Properties predicted by machine learning for materials that may not exist:

1. V3TaMo (space group C2/m): ML-DFT-r2SCAN ε<sub>2</sub>^inter(0.75 eV) 56
2. Pd<sub>8</sub>GaSb<sub>2</sub> (space group No. 71): ML-DFT-r2SCAN ε<sub>2</sub>^inter(0.75 eV) 47
3. Ca2Y4Al6Cr2Pt9 (space group Cm): ML-DFT-r2SCAN ε<sub>2</sub>^inter(0.75 eV) 46
4. La<sub>4</sub>SbTe<sub>2</sub>Se (space group No. 10): ML-r²SCAN+rVV10 ε<sub>2</sub>^inter(0.75 eV) 12
5. Ca<sub>2</sub>Zn<sub>3</sub>Ag<sub>9</sub>Te<sub>4</sub> (space group No. 31): ML-DFT-r2SCAN ε<sub>2</sub>^inter(0.75 eV) 10
6. La<sub>2</sub>GeInC (space group No. 123): ML-DFT-r2SCAN ε<sub>2</sub>^inter(0.75 eV) 26
7. AgTiTe<sub>3</sub> (space group No. 11): ML-r²SCAN+rVV10 ε<sub>2</sub>^inter(0.75 eV) 22
8. CaZn6CuPdPt8 (space group I4/m): ML-DFT-r2SCAN ε<sub>2</sub>^inter(0.75 eV) 42
9. YPt2In2 (space group P4/nmm): ML-DFT-r2SCAN ε<sub>2</sub>^inter(0.75 eV) 49
10. La<sub>3</sub>Y<sub>2</sub>WN<sub>6</sub> (space group No. 12): ML-DFT-r2SCAN ε<sub>2</sub>^inter(0.75 eV) 17
11. La<sub>15</sub>Mn<sub>3</sub>In<sub>8</sub>Bi<sub>18</sub>As<sub>2</sub> (space group No. 225): ML-r²SCAN+rVV10 ε<sub>2</sub>^inter(0.75 eV) 23
12. Sc7In3C2 (space group Cmmm): ML-DFT-r2SCAN ε<sub>2</sub>^inter(0.75 eV) 14
13. CaMgZnSi<sub>2</sub> (space group No. 119): ML-DFT-r2SCAN ε<sub>2</sub>^inter(0.75 eV) 11
14. YbRhSi (space group Pnma): ML-DFT-r2SCAN ε<sub>2</sub>^inter(0.75 eV) 51
15. InGa<sub>2</sub>Te<sub>4</sub> (space group No. 111): ML-r²SCAN+rVV10 ε<sub>2</sub>^inter(0.75 eV) 2.6
16. Ti<sub>2</sub>W<sub>2</sub>NiC<sub>3</sub> (space group No. 194): ML-DFT-r2SCAN ε<sub>2</sub>^inter(0.75 eV) 49
17. BaSr<sub>3</sub>Tl<sub>21</sub>In<sub>7</sub>Fe<sub>12</sub> (space group No. 166): ML-DFT-r2SCAN ε<sub>2</sub>^inter(0.75 eV) 62
18. Hf2Pt9Sb (space group P63mc): ML-DFT-r2SCAN ε<sub>2</sub>^inter(0.75 eV) 31
19. Co<sub>6</sub>ZnGa (space group No. 187): ML-DFT-r2SCAN ε<sub>2</sub>^inter(0.75 eV) 57
20. La<sub>2</sub>PdIr<sub>3</sub>Si<sub>4</sub> (space group No. 115): ML-DFT-r2SCAN ε<sub>2</sub>^inter(0.75 eV) 57
21. ordered CuPd<sub>2</sub>Ga<sub>0.5</sub>Al<sub>0.5</sub> (space group No. 164): ML-DFT-r2SCAN ε<sub>2</sub>^inter(0.75 eV) 26
22. Hf2Ti (space group P6/mmm): ML-DFT-r2SCAN ε<sub>2</sub>^inter(0.75 eV) 47
23. Mo<sub>5</sub>CBi<sub>2</sub>Sb (space group No. 123): ML-DFT-r2SCAN ε<sub>2</sub>^inter(0.75 eV) 36
24. Co<sub>2</sub>NbAl (space group No. 123): ML-DFT-r2SCAN ε<sub>2</sub>^inter(0.75 eV) 23